None of the values below was calculated or measured; each is a machine-learned estimate of what the named method would yield. Some random noise has been added.

The short answer is that the estimated r²SCAN interface segregation energy for the B_i defect at the Hf5Ga3/Si(001) interface (remark: an idealized interface) is -3.2 eV.
Using estimated r²SCAN, we find that the interfacial segregation energy (energy at the preferred interface site, taking the semiconductor interior as zero) for substitutional Sb on the Si site located at the Si(001)/Sn (white tin) boundary (remark: an idealized interface) is -0.9 eV.
As for the Cu(111)/tugarinovite-type MoO2(-101) boundary decorated with Al at 1/4 monolayer coverage (remark: this method has passed no lab check, and failed one on pairs that react), the separation energy per unit area (after relaxation, impurity kept on the side that minimizes the energy) with estimated r2SCAN+rVV10 comes out at 2.2 J m⁻².
We consider an interface between Pt and Si(001) containing one Li atom in an interstitial position (remark: an idealized interface), for which the estimated r²SCAN dopant segregation energy is -1.12 eV.
The entry for a bromine–zinc defect pair (Br(Si)–Zn(Si)) in diamond cubic Si records the estimated HSE pair binding energy (neutral defects, > 0 is attractive) as 2.8 eV.
For reference, the estimated HSE binding energy Eb for neutral pair from neutral constituents (energy cost of separating the pair) for C on As's site next to Nb on In's site in CuAu-I ordered InGaAs2 (P-4m2, an ordered alloy) is about 1.4 eV.
Next is Cu(111) on rock salt-type LiF(110) with Si impurities at 1.3e15 cm⁻² trapped beneath the film (remark: this method failed a lab check: a work of adhesion's change between two substrates), where estimated r2SCAN+rVV10 puts the film-substrate work of separation (including relaxation, with the impurity remaining on the surface where it is more stable) at 0.5 J m⁻².
In the case of Bi on N's site next to Ca on Al's site in wurtzite AlN (P63mc), the binding energy (positive if they attract) (between neutral defects) from estimated HSE is 0.86 eV.
The entry for the Pd(001)/ZrO2(101) (tetragonal zirconia type) stack with C impurities at 1.4e15 cm⁻² between the layers (remark: this method failed a lab check: a work of adhesion's change between two substrates) records the estimated r2SCAN+rVV10 relaxed adhesion energy (work per area to split the interface, minimized over which surface keeps the impurity) as 0.7 J m⁻².
The short answer is that the estimated HSE binding energy (positive if they attract) (between neutral defects) for substitutional bismuth neighboring substitutional nickel in diamond cubic Si is 1.82 eV.
Here the binding energy (positive if they attract) (between neutral defects) for the (Sb_Te–Sc_Cd) defect complex in zinc-blende CdTe is given by estimated HSE as 1.70 eV.
Evaluating the association energy (energy released on pairing) for neutral defects for the O vacancy next to a Zr interstitial defect in anatase titanium(IV) oxide (I41/amd) with estimated HSE gives 0.0 eV.
Result for Mo-terminated CuAl2-type Mo2B(001) covered first with 8.7e14 atoms/cm² of S and then with Sn(100) (remark: not checked against measurements), estimated r²SCAN level, relaxed separation work (lower of the values for leaving the impurity on the film or on the substrate): 0.2 J m⁻².
The entry for an interface between Nb2O5 and Si(001) containing interstitial Ni (remark: an idealized interface; a learned potential made the glass) records the estimated r²SCAN bulk-to-interface transfer energy (dopant energy at the best interface site minus that in the semiconductor) as about -1.31 eV.
With the estimated HSE functional, the complex binding energy (neutral pair from neutral constituents, energy cost of separating the pair) for a defect pair of Br on a lattice site and Ni on a lattice site in germanium works out to 1.61 eV.
Question: For Au at an interstitial site at the interface between Ta and Ge(111) (remark: an idealized interface), what is the segregation energy (negative when the best interface site is more stable than a site inside the semiconductor) in estimated r²SCAN? Answer: -2.0 eV.
System: the Te-on-Si substitution at the junction of ErS and Si(111) (remark: an idealized interface); functional: estimated r²SCAN; interface segregation energy (lowest-energy interface site minus semiconductor bulk site): -2.3 eV.
Result for the Au(001)/rhenium diboride-type ReB2(10-10) interface with 4.6 atoms/nm² of C (remark: this method has passed no lab check, and failed one on pairs that react), estimated r2SCAN+rVV10 level, relaxed work of separation (cost per unit area of detaching the film, with the impurity on the more favourable face): about 2.77 J m⁻².
